Machine-learning estimates, not calculations

{"formula": "cubic RbBr(100)/tetragonal BaHI(001)", "xc": "surrogate r2SCAN+rVV10", "work of separation [J/m²]": 0.2}
{"formula": "P6/mmm MgB2(10-11) on P-3m1 MgO2H2(0001)", "xc": "surrogate r2SCAN+rVV10", "remark": "this method failed a lab check: work of separation", "work of separation [J/m²]": 0.4}
{"formula": "cubic ZnGa2O4(100)/orthorhombic PtGeSe(010)", "xc": "surrogate r2SCAN+rVV10", "work of separation [J/m²]": 1.3}
{"formula": "cubic Ba3SnO(111)/trigonal PtSe2(0001)", "xc": "surrogate r2SCAN+rVV10", "work of separation [J/m²]": 1.4}